Machine-learning estimates, not calculations

We ran surrogate r2SCAN+rVV10 on Fm-3m ErSb(100) on Im-3m Li(100) and found that its interfacial work of separation is 1.28 J/m^2.
When the tetragonal CrO2(110)/monoclinic Pt6Si5(001) interface is calculated with surrogate r2SCAN+rVV10, the interfacial work of separation is 2.98 J/m^2.
We ran surrogate r2SCAN+rVV10 on Pm-3m LaMg(100) on R-3m KErTe2(10-11) (remark: this method failed a lab check: work of separation) and found that its interfacial work of separation is 0.91 J/m^2.
We ran surrogate r2SCAN+rVV10 on TiAl(101) on a zinc blende-type BN(110) substrate (remark: this method failed its lab check) and found that its interfacial work of separation is 2.31 J/m^2.
When Pm-3m ZrRh3(100) on P42/mnm MgF2(110) is calculated with surrogate r2SCAN+rVV10 (remark: this method failed a lab check: work of separation), the interfacial work of separation is 0.9 J/m^2.
When the rhombohedral Sb2Te3(0001)/trigonal MgCl2(0001) interface is calculated with surrogate r2SCAN+rVV10, the interfacial work of separation is 0.19 J/m^2.
We ran surrogate r2SCAN+rVV10 on the orthorhombic ScGe2(010)/trigonal Ni2In3(10-10) interface and found that its interfacial work of separation is 2.38 J/m^2.
We ran surrogate r2SCAN+rVV10 on I41/amd YSi2(001) on Fm-3m NaCl(100) (remark: this method failed a lab check: work of separation) and found that its interfacial work of separation is 0.38 J/m^2.